{"formula": "titanium (Ti)", "sg": "P6_3/mmc, no. 194", "case": "W as a dilute alloying solute", "xc": "ML-r2SCAN meta-GGA", "impurity solution energy relative to its pure element [eV]": 0.75}
{"formula": "Au3Pt electrode on hafnium oxide", "xc": "ML-r2SCAN meta-GGA", "remark": "a learned potential made the glass", "unrelaxed work of separation [J/m²]": 0.76}
{"formula": "R-3 Y6WO12 (10-11) with a Fm-3m potassium bromide (100) overlayer", "xc": "ML-r2SCAN+rVV10", "remark": "this method failed a lab check", "work of separation per unit area [J/m²]": 0.71}
{"formula": "HfTaC2 (10-14)", "sg": "R-3m, no. 166", "xc": "an ML model of the study of adsorption in HSE06 (starting from r2SCAN's structures)", "E_ads(O) from HSE06 [eV]": 0.34}
{"formula": "NiCoMnF6", "sg": "P4_2nm, no. 102", "xc": "ML-HSE06 hybrid DFT", "ε∞": 2.40}
{"formula": "ordered Cs0.75Na0.25CeP2S6", "sg": "P-1, no. 2", "xc": "ML-r2SCAN and PBEsol+U", "ε∞": 4.81}
{"formula": "LaIrPtP5", "sg": "Imm2, no. 44", "xc": "ML-r2SCAN meta-GGA", "plasma energy [eV]": 2.88}
{"formula": "Sc3AgZn2", "sg": "P4/mmm", "xc": "ML-r2SCAN meta-GGA", "bulk elastic modulus [GPa]": 84}
{"formula": "antimony (0001) on a calcium fluoride (110) substrate", "xc": "ML-r2SCAN+rVV10 with HSE06 band edges", "n-type Schottky barrier [eV]": 5.30}
{"formula": "glassy Al0.59La0.23Nb0.18O1.68", "xc": "ML-r2SCAN+rVV10", "remark": "a learned potential made the glass", "modulus of elasticity [GPa]": 108}
{"formula": "junction between aluminum arsenide and Zn0.8125Cd0.1875S0.75Se0.25, (001) orientation, at the in-plane lattice constant of GaAs", "xc": "ML-HSE06+SOC", "remark": "this method failed a lab check", "ΔEc (Zn0.8125Cd0.1875S0.75Se0.25 relative to AlAs) [eV]": -0.27}
{"formula": "KLaHf2Te2O12", "sg": "P-3, no. 147", "xc": "ML-r2SCAN meta-GGA", "predicted band-gap energy [eV]": 3.80}
{"formula": "NbAgSe3O9 (11-1)", "sg": "P-1, no. 2", "xc": "ML-r2SCAN+rVV10", "ionization potential [eV]": 6.24}
{"formula": "Al2C3N6 (0001)", "sg": "R-3c, no. 167", "xc": "ML-r2SCAN meta-GGA", "specific surface energy [J/m²]": 0.71}
{"formula": "Ta6Mo12Zn5AlB24", "sg": "P-62m, no. 189", "xc": "ML-r2SCAN meta-GGA", "G [GPa]": 159}
{"formula": "P41212 Ti5Si4(001) on R-3m NaYS2(0001)", "xc": "ML-r2SCAN+rVV10 with HSE06 band edges", "remark": "this method failed a lab check", "n-type Schottky barrier [eV]": 0.37}
{"formula": "CsB4CN3", "sg": "Cmcm", "xc": "ML-r2SCAN meta-GGA", "G [GPa]": 48.9}
{"formula": "Ba2CuNb3Ge4", "sg": "P21/c", "xc": "ML-r2SCAN meta-GGA", "predicted band-gap energy [eV]": 0.00}
{"formula": "junction between indium arsenide and Hg0.25Mg0.75Se, (001) orientation, at the in-plane lattice constant of Hg0.25Mg0.75Se", "xc": "ML-HSE06+SOC", "remark": "this method failed a lab check", "ΔEc (Hg0.25Mg0.75Se relative to InAs) [eV]": 0.59}
{"formula": "Mg2S3 (100)", "sg": "C2/c, no. 15", "case": "from the bulk band edges", "xc": "ML-HSE06 hybrid DFT", "ionization potential [eV]": 6.12}
{"formula": "Fm-3m calcium fluoride (111)/Pnma Ba3GeO (010)", "xc": "ML-r2SCAN+rVV10 with HSE06 band edges", "ΔEv (CaF2 relative to Ba3GeO) [eV]": -7.25}
{"formula": "Pb2MnTiSe5", "sg": "Cmc21", "xc": "ML-r2SCAN+rVV10", "electron effective mass [m0]": 1.63}
{"formula": "glassy Ge27S32Sb10Si14Te17", "xc": "ML-r2SCAN+D3", "remark": "a learned potential made the glass", "predicted energy gap excluding band tails [eV]": 1.42}
{"formula": "amorphous Ti13As8Se75S4", "xc": "ML-r2SCAN with HSE06's shift", "remark": "a learned potential made the glass; this method failed a lab check", "predicted optical band gap (Tauc) [eV]": 1.42}